Estimates, from a fitted model

# ML-estimated H_V [HV]; ML-estimated formation enthalpy [eV atom⁻¹]
Ga6B7, 1001 0.01
B5.64Si0.36As (R-3m, #166), 2671 -0.24
Y3Ge2, 475 -0.94
LaPdFe (Pnma, #62), 336 -0.43
Ca3Y5Si21, 661 -0.45
Ru0.75Cr0.25B, 1455 -0.35
Ce5Si3, 405 -0.72
GaSe0.05S0.95 (R-3m, #166), 216 -1.06